Estimates, from a fitted model

# ML-estimated Debye temperature Θ_D [kelvins]; ML-estimated mean atomic volume [Å³]; ML-estimated ΔH_f [eV/atom]; ML-estimated highest Raman-active frequency [cm-1]
Co3HgP3 is 371, 13.8, -0.39, 450
HfAsIr is 282, 17.2, -1.0, 220
Sr3ScRhO6 is 453, 13.6, -2.9, 610
Ni3PdS4 is 333, 14.7, -0.48, 370
HfTiAl is 324, 18.6, -0.33, 360
Co2SiO is 508, 10.3, -0.9, 540
BaPd2Te2 is 172, 25, -0.9, 170
ZnH2 is 326, 11.1, 0.04, 1800